Estimates only: a machine-learned model predicted what each named method would give, and no value below is a calculation or measurement. Some random noise has been added.

What does ML-r2SCAN give for the dopant segregation energy of a substitutional Al atom at the Si(111) face beneath a layer of Gd5Si3 (remark: an idealized interface)? -1.0 eV.
Property: segregation energy; system: the Na interstitial at the buried interface of Pt3Si-covered SiGe(001) (remark: an idealized interface); ML-r2SCAN value: -1.1 eV.
Evaluating the interface segregation energy (referenced to the dopant inside the semiconductor, negative if the best interface site attracts it) for the Nb_i defect at the interface between TaSi2 and SiGe(110) (remark: an idealized interface) with ML-r2SCAN gives -3.1 eV.
For B at an interstitial site at the interface between Tl and SiGe(110) (remark: an idealized interface), the ML-r2SCAN segregation energy (energy change on moving the dopant from inside the semiconductor to its most stable interface site) is -1.69 eV.
ML-r2SCAN | one Co atom in an interstitial position in the interfacial region of amorphous B0.9Hf0.1O1.55/Si(001) (remark: an idealized interface; a learned potential made the glass) | best-site segregation energy (interface minus semiconductor interior) | 0.03 eV
The ML-r2SCAN segregation energy (negative when the best interface site is more stable than a site inside the semiconductor) for interstitial Li at the interface of Si(001) with an overlayer of amorphous La2O3 (remark: an idealized interface; a learned potential made the glass) is about -1.8 eV.
Applied to substitutional As on the Si site at an interface site in the WSi2/Si(001) stack (remark: an idealized interface), ML-r2SCAN gives the interfacial segregation energy (energy at the preferred interface site, taking the semiconductor interior as zero) as about -1.08 eV.
Checked the ML-r2SCAN interface segregation energy (lowest-energy interface site minus semiconductor bulk site) for a single Be atom replacing Si at the interface of NbO on Si(111) (remark: an idealized interface) and got about -2.7 eV.
Applied to one Cl atom in an interstitial position in the interfacial region of ZrSi (FeB type)/Ge(001) (remark: an idealized interface), ML-r2SCAN gives the bulk-to-interface transfer energy (dopant energy at the best interface site minus that in the semiconductor) as -3.25 eV.
The short answer is that the ML-r2SCAN solute segregation energy (energy with the dopant at its preferred interface site less that with it in the semiconductor) for Ga substituting for Si at the buried interface of Hf3Ge2 (U3Si2 type)-covered Si(001) (remark: an idealized interface) is -1.2 eV.
For one S atom in place of a host Si atom at the plane of contact between NiSi2 and SiGe(110) (remark: an idealized interface), the ML-r2SCAN segregation energy (energy change on moving the dopant from inside the semiconductor to its most stable interface site) is -1.52 eV.
The ML-r2SCAN data give the dopant segregation energy (positive if the dopant prefers the semiconductor interior to every interface site) for the IrSi/Si(110) interface with an interstitial Co atom (remark: an idealized interface) as -1.6 eV.
In the ML-r2SCAN description of Ga at a site normally held by Si sitting between the YRh2 film and the Si(001) surface (remark: an idealized interface), the segregation energy (best interface site versus semiconductor bulk, negative values favour pile-up) is about -1.2 eV.
Entry for one Zn atom in place of a host Si atom at the plane of contact between Y2Au and Si(001) (remark: an idealized interface): ML-r2SCAN bulk-to-interface transfer energy (dopant energy at the best interface site minus that in the semiconductor) = -2.2 eV.
The segregation energy (best interface site versus semiconductor bulk, negative values favour pile-up) that ML-r2SCAN assigns to the S interstitial at the W/Si(111) interface (remark: an idealized interface) is about -2.5 eV.
System: a substitutional S atom where TiGe2 meets Si(111) (remark: an idealized interface); functional: ML-r2SCAN; segregation energy per atom (most stable interface position minus a position inside the semiconductor): -2.38 eV.
The entry for S at a site normally held by Si at the interface of RhO2 on Si(110) (remark: an idealized interface) records the ML-r2SCAN bulk-to-interface segregation energy as -2.7 eV.
